Estimated by a model fitted to DFT

| compound | functional | remark | result |
|---|---|---|---|
| Pm-3m NbO(110) on Pnma LaInO3(100) | ML-estimated r2SCAN+rVV10 | this method failed a lab check: work of separation | work of separation per unit area 2.2 J/m2 |
| tetragonal Ba2ZnN2(001)/lorándite TlAsS2(001) | ML-estimated r2SCAN+rVV10 | - | work of separation per unit area 0.7 J/m2 |
| tetragonal diplatinum silicide (112)/B3 beryllium telluride (100) | ML-estimated r2SCAN+rVV10 | this method failed a lab check: work of separation | work of separation per unit area 1.6 J/m2 |
| cubic Laves phase NdPt2(110)/tetragonal Hf3Te2(001) | ML-estimated r2SCAN+rVV10 | - | work of separation per unit area 1.1 J/m2 |
| tetragonal ditantalum boride (001)/hexagonal cobalt(10-10) | ML-estimated r2SCAN+rVV10 | - | work of separation per unit area 4.8 J/m2 |
| Mg(0001) on CaTiO3(001) (orthorhombic perovskite structure) | ML-estimated r2SCAN+rVV10 | this method failed a lab check: a work of adhesion's change between two substrates | interface separation energy 0.9 J/m2 |
| hexagonal Ti2GaC(0001)/tetragonal tetrapalladium sulfide (110) | ML-estimated r2SCAN+rVV10 | - | work of separation per unit area 5 J/m2 |
| tetragonal tetrapalladium sulfide (100)/orthorhombic nickel germanide (001) | ML-estimated r2SCAN+rVV10 | - | work of separation per unit area 3.7 J/m2 |
| bcc cesium(110)/tetragonal molybdenum disilicide (001) | ML-estimated r2SCAN+rVV10 | - | work of separation per unit area 1 J/m2 |
| tetragonal Hf3Si2(100)/silica(100) (I-42d) | ML-estimated r2SCAN+rVV10 | this method failed a lab check: work of separation | work of separation per unit area 3 J/m2 |
| ε-Ni3N(11-21)/hexagonal scandium diboride (10-11) | ML-estimated r2SCAN+rVV10 | - | work of separation per unit area 3.7 J/m2 |
| cubic HfPdSn(100)/cubic germanium(100) | ML-estimated r2SCAN+rVV10 | - | work of separation per unit area 2.1 J/m2 |